Machine-learning estimates, not calculations

wurtzite ZnO, O vacancy next to an extra, interstitial Be atom | estimated HSE06 | neutral complex dissociation energy: 0.34 eV
α-quartz SiO2, Sn in place of one Si atom next to Sn replacing a Si atom | ML-predicted HSE06 | neutral-state association energy: -0.15 eV
cuprite Cu2O, Sr on Cu's site next to Zr on Cu's site | ML-predicted HSE06 | complex binding energy for total charge +2: -0.17 eV
zinc-blende InP in F-43m, Se_P-Li_i complex | ML-estimated HSE06 | neutral-state association energy: -0.4 eV
rock-salt MgO, nearest-neighbour pair of N on the O sublattice and Li substituting for Mg | ML-HSE06 | binding energy (positive if they attract) (Li_Mg(0) + N_O(+3) → Li_Mg–N_O(+3)): 2.63 eV
bixbyite In2O3 in Ia-3, Be_i-N_i complex | estimated HSE06 | binding energy with the Fermi level at the conduction band's bottom: 2.02 eV
zinc-blende GaAs, Cu on Ga's site next to Sb on Ga's site | ML-predicted HSE06 | binding energy (positive if they attract) (Cu_Ga(-1) + Sb_Ga(+2) → Cu_Ga–Sb_Ga(+1)): 0.68 eV
Si-I, 1NN complex of one Fe atom in an interstitial position with a single F interstitial | ML-estimated HSE06 | binding energy in the neutral charge state: 1.26 eV
rutile TiO2, substitutional Sr on the Ti sublattice beside an Ag_Ti substitution | surrogate HSE06 | binding energy for E_F pinned at the host's own trapped hole's level: 0.54 eV
monoclinic ZrO2, Fe on Zr's site next to interstitial Co | ML-predicted HSE06 | binding energy (positive if they attract) (Fe_Zr(+1) + Co_i(+3) → Fe_Zr–Co_i(+4)): -0.27 eV
monoclinic HfO2, interstitial Hf paired with the N_O substitutional defect at nearest-neighbour distance | estimated HSE06 | binding energy (positive if they attract) (N_O(-1) + Hf_i(+3) → N_O–Hf_i(+2)): 1.32 eV
wurtzite AlN, single H interstitial immediately neighbouring substitutional Te on the N site | estimated HSE06 | binding energy, neutral complex from neutral partners: 3.98 eV
h-BN in P63/mmc, nearest-neighbour pair of Mg on the B sublattice and the Na_B substitutional defect | ML-predicted HSE06 | Fermi-level-dependent binding energy at mid-gap: 1.03 eV
HfSiO4 in I41/amd, F at an interstitial site and P at a site normally held by Si on neighbouring sites | surrogate HSE06 | pair binding energy (P_Si(-1) + F_i(-1) → P_Si–F_i(-2)): 0.35 eV
4H-SiC, F occupying one C site directly beside one Bi atom in place of a host Si atom | estimated HSE06 | binding energy of the 0 complex: 2.5 eV
HfZrO4 in Pc, Be on Zr's site next to Sc on Hf's site, an ordered alloy | estimated HSE06 | energy gain upon Be_Zr(+1) + Sc_Hf(-1) → Be_Zr–Sc_Hf(0): 0.97 eV
2H-WSe2 in P63/mmc, nearest-neighbor pair of Li at a W site and Al in place of one W atom | surrogate HSE06 | neutral-state association energy: 1.33 eV
2H-WS2, 1NN complex of an interstitial K atom with Be occupying one W site | ML-HSE06 | defect-pair binding energy for Be_W(-3) + K_i(+1) → Be_W–K_i(-2): 1.67 eV
diamond-cubic Ge, interstitial Cu in the first coordination shell of substitutional Si on the Ge site | ML-estimated HSE06 | defect-pair binding energy for Si_Ge(0) + Cu_i(+1) → Si_Ge–Cu_i(+1): 0.04 eV
bulk 2H-MoS2, F occupying one S site directly beside one Cu atom in place of a host Mo atom | ML-HSE06 | pair binding energy (Cu_Mo(-1) + F_S(0) → Cu_Mo–F_S(-1)): 1.68 eV
zinc-blende ZnS, Si on Zn's site next to interstitial H | ML-estimated HSE06 | binding energy for E_F pinned at the valence band's top: -0.77 eV
ceria (CeO2) in Fm-3m, Na-on-Ce substitution directly beside a vacant Ce site | estimated HSE06 | binding energy at E_F = mid-gap: -0.17 eV
alpha-Al2O3, first-neighbour pair formed by substitutional Zn on the Al site and a single Be atom replacing Al | ML-predicted HSE06 | complex binding energy with E_F at the conduction band's bottom: -0.41 eV
bixbyite Y2O3, Be on Y's site next to Cl on O's site | ML-predicted HSE06 | binding energy associated with Be_Y(+1) + Cl_O(+1) → Be_Y–Cl_O(+2): 1.58 eV
ZrSiO4 in I41/amd, Ga occupying one Si site paired with an extra O atom between lattice sites at nearest-neighbour distance | ML-HSE06 | pair binding energy (Ga_Si(+1) + O_i(+1) → Ga_Si–O_i(+2)): 0.86 eV
β-Ga2O3 in C2/m, nearest-neighbor pair of Lu at a Ga site and Ca on the Ga site | ML-predicted HSE06 | neutral complex dissociation energy: 0.09 eV
Si2N2O in Cmc21, Ca occupying one Si site adjacent to P on the Si sublattice | ML-predicted HSE06 | association energy for Ca_Si(0) + P_Si(+1) → Ca_Si–P_Si(+1): 0.92 eV
antiferrodistortive SrTiO3, Al-on-Ti substitution immediately neighbouring an extra C atom between lattice sites | estimated HSE06 | binding energy for E_F pinned at the host's own trapped hole's level: 0.68 eV
wurtzite GaN in P63mc, Ge on Ga's site next to interstitial Ni | ML-estimated HSE06 | energy lowering upon pairing, Ge_Ga(+1) + Ni_i(0) → Ge_Ga–Ni_i(+1): 0.04 eV
CuAu-I ordered InGaAs2, Y-on-In substitution as a nearest neighbour of a single Mg atom replacing In, an ordered alloy | ML-HSE06 | binding energy (positive if they attract) (Mg_In(-1) + Y_In(0) → Mg_In–Y_In(-1)): -0.02 eV
zinc-blende ZnSe, complex of a Be_i interstitial and a Be_i interstitial | surrogate HSE06 | pair binding energy (Be_i(0) + Be_i(+2) → Be_i–Be_i(+2)): 0.9 eV
rhombohedral LaAlO3 in R-3c, Hf on Al's site next to interstitial Ni | ML-HSE06 | binding energy of the neutral pair: 0.27 eV